Values estimated by a neural network (not simulated directly):

rhombohedral Ga7Te10(01-12) with an orthorhombic AlGaN2(100) [wurtzite (11-20)] overlayer by ML-r2SCAN+rVV10 (remark: this method failed a lab check) -> work per unit area to separate the interface into two free surfaces 0.87 J/m²
orthorhombic BiTi8O7(010) with a fcc Pt(100) overlayer by ML-r2SCAN+rVV10 (remark: this method failed a lab check) -> work per unit area to separate the interface into two free surfaces 3.94 J/m²
cubic LuMg(100) with a tetragonal TaO2(110) overlayer by ML-r2SCAN+rVV10 (remark: this method failed a lab check) -> work per unit area to separate the interface into two free surfaces 2.79 J/m²
orthorhombic GdAlO3(110) with an orthorhombic BaCeO3(101) overlayer by ML-r2SCAN+rVV10 (remark: this method failed a lab check) -> work per unit area to separate the interface into two free surfaces 1.97 J/m²